Estimates for ideal, clean interfaces

tetragonal Nb3B2(100)/hexagonal zinc(0001) stack; ML-r2SCAN+rVV10; work of separation (WoS) 3.02 J/m2
hexagonal YCu5(11-21)/cubic sodium iodide (110) stack; ML-r2SCAN+rVV10 (remark: this method failed a lab check: work of separation); work of separation (WoS) 0.62 J/m2